Estimates, from a fitted model

# ML-estimated maximum zone-centre phonon frequency [THz]; ML-estimated atomic volume Ω [Å³]; ML-estimated bulk modulus K [GPa]; ML-estimated Young modulus [GPa]
NH1.2Rb2.8F, 52.0 22.9 17.5 20.6
ZrMg3SrN4, 20.8 13.67 116 185
MoTbLaO6, 26.4 14.09 106 120
Zn2Sb3ClO6, 21.5 16.71 42.9 54
MgSrH4, 41.3 12.16 44.0 77
Pt0.9Au0.1Te2, 5.21 24.6 61 79
CaGePBr2N3, 34.4 18.83 48.2 66
Na2LiSc0.99Cr0.01F6, 16.9 12.08 50.0 70
TlNbSi3Te9, 14.7 31.6 20.5 28.1
CdSe2Br, 6.97 27.7 24.9 30.1
TmGaSO6, 34.6 11.43 123 145
Ta3.5Sb0.5 (Pm-3n, no. 223), 7.02 18.23 202 228
SrMgC2O6, 44.1 11.31 83 102
CuI2, 5.50 32.1 17.6 22.9
Ti0.885Cr0.056Mo0.056O0.0018, 9.10 17.00 112 112
ZnBaS2, 10.4 24.4 52 72
Na2Bi3O8, 19.1 14.53 71 85
Sr3AsBr3, 4.85 34.0 30.2 49.7
FePdF6, 16.9 12.72 23.6 58
Pb0.8In0.2Te, 1.33 33.1 39.1 56
Cu2Ho2F, 7.78 17.82 86 101
CdBa2GeS4, 9.97 26.4 43.9 59
AgInTe0.38O1.62, 16.3 15.98 91 79
YbCr3Fe4O12, 20.9 10.14 197 231